| formula | space group | case | method | lattice thermal conductivity without isotope scattering [W m-1 K-1] |
|---|---|---|---|---|
| AgZnNbO4 | P4322 | at 300 K | ML-r2SCAN meta-GGA | 1.7 |